Q: What does an ML model of a dielectric-dependent hybrid+SOC give for SrSn0.25Ti0.75O3/KTaO3 on AgTa0.25Nb0.75O3(001) (remark: this method failed a lab check)?
A: The CBM of KTaO₃ relative to SrSn₀.₂₅Ti₀.₇₅O₃ is -0.2 eV.